Surrogate-model predictions for possibly hypothetical materials (not calculations)

We ran ML-DFT-r2SCAN on copper manganese tin sulfide [I4̄] and found that its predicted band gap is 0.59 eV.
We ran ML-r²SCAN+rVV10 with HSE06 band edges on P63/mmc Ru(10-10) on Cmcm Ta3N5(110) (remark: this method failed a lab check) and found that its electron barrier is 0.44 eV.
We ran ML-r²SCAN on a learned potential's paths on C migration by the interstitial mechanism in Sr2RhAuC [P4/mmm] (path: the easiest) and found that its migration barrier is 0.98 eV.
We ran ML-DFT-r2SCAN on an Al₂Co₃Ir₃(110) slab [P4/mmm] and found that its work function is 4.99 eV.
When F₄GeZn [C2] is calculated with ML-DFT-HSE06, the predicted band gap is 5.43 eV.
We ran ML-DFT-r2SCAN on Ga₃InP₄ [Cm] and found that its mean linear thermal expansion at 300 K is 5.5 ppm/K.
We ran ML-DFT-r2SCAN on a neutral vacancy on the Al sublattice in AlGa₃ [Fm3̄m] (Al-rich) and found that its formation energy is -0.07 eV.
When Li3Si3As2 [R-3m] is calculated with ML-r²SCAN+rVV10, the formation energy is -0.36 eV/atom.